Surrogate-model predictions for real and hypothetical materials.

At the ML-r2SCAN level, AgPt(SO₄)₂ (C2/m, no. 12) shows an E_form of -1.01 eV atom⁻¹.